{"compound": "a-Ge0.7Hf0.3O2/Si stack", "method": "ML-r2SCAN with hybrid band edges", "remark": "a learned potential made the glass; this method failed a lab check", "electron barrier height [eV]": 0.85}
{"compound": "InxGa1−xAs (x = 0.375)/HgxZn1−xS (x = 0.3125) heterostructure, strained to In0.25Al0.75P (110)", "method": "ML-HSE06 + SOC", "remark": "this method failed a lab check", "Ev(In0.375Ga0.625As) - Ev(Hg0.3125Zn0.6875S) [eV]": 1.43}
{"compound": "orthorhombic ordered Ba0.5Ca0.5Zn2", "space_group": "Immm, no. 71", "system": "barium–calcium anti-site defect pair, charge: 0", "method": "ML-DFT-r2SCAN", "energy cost of swapping two nearby atoms [eV]": 0.10}
{"compound": "amorphous Zn48In28Ti24 oxide", "method": "ML-DFT-r2SCAN", "remark": "a learned potential made the glass", "static relative permittivity": 17.7}
{"compound": "low-temperature lithium orthoarsenate", "method": "ML-DFT-r2SCAN", "remark": "without LO-TO splitting", "highest phonon wavenumber at q = 0 (without LO–TO splitting) [cm⁻¹]": 827}
{"compound": "LaInO3 (100) covered by Al (001)", "method": "ML-r2SCAN+rVV10", "remark": "this method failed a lab check", "separation work [J m⁻²]": 1.93}
{"compound": "interface between RhRu and a-Al2O3", "method": "ML-DFT-r2SCAN", "remark": "a learned potential made the glass; this method failed a lab check", "metal gate effective work function [eV]": 4.61}
{"compound": "orthorhombic ZrSc4N2", "space_group": "Cmc2_1, no. 36", "method": "ML-DFT-r2SCAN", "average linear thermal expansion coefficient at 300 K [ppm/°C]": 7.9}
{"compound": "Hf6Co16Ga7", "space_group": "Fm-3m", "method": "ML-DFT-r2SCAN", "bulk modulus K [GPa]": 165}
{"compound": "BaZnSb2O5", "space_group": "P21/c", "system": "Li on Zn's site", "method": "ML-r2SCAN+rVV10 with HSE06 band edges", "remark": "further charges may be stable", "acceptor level (0/-1) above Ev [eV]": 0.91}
{"compound": "triclinic GaPd2Ti2Sb", "space_group": "P-1, no. 2", "method": "ML-DFT-r2SCAN", "r2SCAN electronic dielectric constant": 22.9}
{"compound": "In0.375Ga0.625As0.8125Sb0.1875/In0.3125Al0.375Ga0.3125Sb on AlAs0.375Sb0.625(001)", "method": "ML-HSE06 + SOC", "remark": "this method failed a lab check", "Ec(In0.3125Al0.375Ga0.3125Sb) - Ec(In0.375Ga0.625As0.8125Sb0.1875) [eV]": 0.92}
{"compound": "AlAs1−xPx (x = 0.125)/Al0.5Ga0.5As0.75P0.25 heterostructure, strained to GaAs (001)", "method": "ML-HSE06 + SOC", "remark": "this method failed a lab check", "Ev(AlAs0.875P0.125) - Ev(Al0.5Ga0.5As0.75P0.25) [eV]": -0.27}
{"compound": "TeO2 (101) covered by La (111)", "method": "ML-r2SCAN+rVV10", "remark": "this method failed a lab check", "separation work [J m⁻²]": 4.50}
{"compound": "hexagonal PbBi3TlNb3S9", "space_group": "P6_3/m, no. 176", "method": "ML-r2SCAN+rVV10", "bulk modulus K [GPa]": 45.0}
{"compound": "Ga2O3", "space_group": "Pbcn", "system": "Ga migration by the vacancy mechanism, charge: 3, path: the easiest", "method": "ML-r2SCAN on a learned potential's paths", "migration barrier [eV]": 1.38}
{"compound": "Ca3C6P2", "space_group": "P-3m1", "system": "(0001) surface", "method": "ML-DFT-r2SCAN", "work function Φ [eV]": 3.13}
{"compound": "LuF(OH)2 in bilayer form", "method": "ML-r2SCAN+rVV10", "remark": "this method failed a lab check", "work of adhesion (Wad) [J m⁻²]": 0.824}
{"compound": "trigonal Co4Re2O9", "space_group": "P-3, no. 147", "method": "ML-r2SCAN+U+rVV10", "shear modulus of elasticity [GPa]": 60}
{"compound": "B-terminated ReB2 (0001) covered by Ag (111)", "method": "ML-r2SCAN+rVV10", "remark": "this method failed a lab check", "separation work [J m⁻²]": 1.65}
{"compound": "a-Ga20Zn8Co7B65", "method": "ML-DFT-r2SCAN", "remark": "a learned potential made the glass; the modulus is about 15% above a fully relaxed glass's", "Young's modulus (Y) [GPa]": 153}
{"compound": "tetragonal ordered Ag2Sn0.5Ge0.5HgSe4", "space_group": "I-4, no. 82", "method": "ML-r2SCAN+rVV10", "κL (avg., isotopically pure, 300 K, r2SCAN-BTE) [W/m-K]": 0.258}
{"compound": "hexagonal LaGeAsO6", "space_group": "P-6c2, no. 188", "method": "ML-DFT-r2SCAN", "average electron effective mass [m_0]": 0.56}
{"compound": "tetragonal Sc2Sr3O6", "space_group": "I4/mmm, no. 139", "system": "substitutional lanthanum on the strontium site", "method": "ML-r2SCAN with HSE06 band edges", "remark": "further charges may be stable", "donor level (+1/0) above Ev [eV]": 3.74}